Approximate values: calculated results with some random noise added.

Approximate HSE puts the (4+/6+) level's depth below the conduction band minimum for the N-vacancy pair (N_O–V_O) in cubic In2O3 (remark: the host may rearrange around N_O–v_O(+6); N_O–v_O(+6) may not be converged; the host may rearrange around N_O–v_O(+4)) at about 2.4 eV.
At the approximate HSE level, the (0/+) level's depth below the conduction band minimum for the N-vacancy pair (N_B–V_B) in hexagonal BN is 3.79 eV.
The predicted (-/0) level's depth below the conduction band minimum for the Ta-Zr pair (Ta_Hf–Zr_Hf) in baddeleyite-type HfO2, using approximate HSE, is about 0.5 eV.
The value we adopt for the approximate HSE (-/0) level's depth below the conduction band minimum of a vacancy of Si next to interstitial H in beta-Si3N4 (P63/m) (remark: the host may rearrange around v_Si–H_i(0); the host may rearrange around v_Si–H_i(-1)) is 4.91 eV.
In approximate HSE, the (2+/3+) level's depth below the conduction band minimum associated with the Hf-vacancy pair (Hf_Y–V_O) in cubic Y2O3 is 2.84 eV.
The (4-/2-) level's depth below the conduction band minimum obtained with approximate PBE0 for the F-vacancy pair (F_O–V_Sc) in cubic Sc2O3 (remark: at or just beyond a band edge in HSE06) is about -0.06 eV.
